Neither calculated nor measured, every value below is a machine-learned model's estimate of what the named method would find. Some random noise has been added.

Estimated association energy (neutral pair from neutral constituents, positive = bound) for Ni on Y's site next to Sb on O's site in cubic Y2O3 (Ia-3) (ML-estimated HSE06): 3.56 eV.
Note on C replacing Zn neighboring a Fe interstitial defect in O1 Zn1: pairing energy for neutral pair from neutral constituents (positive = bound) with ML-estimated HSE06 is 3.0 eV.
As for the molybdenum interstitial complexed with cobalt incorporated on the gallium sublattice in beta-Ga2O3, the association energy (energy released on pairing) for neutral defects with ML-estimated HSE06 comes out at about 2.49 eV.
For the Br(O)–W(i) pair in cubic In2O3, the binding energy for neutral defects (isolated defects minus complex) expected from ML-estimated HSE06 is -1.03 eV.
With ML-estimated HSE06, the pairing energy (neutral defects, energy released on pairing) for the vacancy-Cr pair (VZn–CrZn) in zinc monoxide is 3.77 eV.
For the binding energy of the complex (positive if bound) for neutral defects for the C-Sc pair (C_N–Sc_Si) in β-Si3N4, the ML-estimated HSE06 value is 0.4 eV.
Using ML-estimated HSE06, we find that the E_bind (energy cost of separating the pair) for neutral defects for the (Nbᵢ–B(Sn)) defect complex in rutile SnO₂ is 6.3 eV.
Here the binding energy Eb for neutral defects (energy released on pairing) for the Cd_Zr-Ag_i associate in tetragonal ZrSiO4 (I4_1/amd, tetragonal) is given by ML-estimated HSE06 as 5.8 eV.
The value we adopt for the ML-estimated HSE06 pair binding energy for neutral pair from neutral constituents (positive means attraction) of a tungsten monovacancy complexed with interstitial aluminum in 2H-tungsten diselenide is 4.01 eV.
For reference, the ML-estimated HSE06 binding energy (positive if they attract) (between neutral defects) for an O interstitial adjacent to C on the O site in cubic Y2O3 (Ia-3, no. 206) is about 3.6 eV.
For the binding energy of the complex (positive means attraction) for neutral pair from neutral constituents of a vacancy of O next to interstitial Au in ZrSiO4 (I41/amd), ML-estimated HSE06 yields about 6.3 eV.
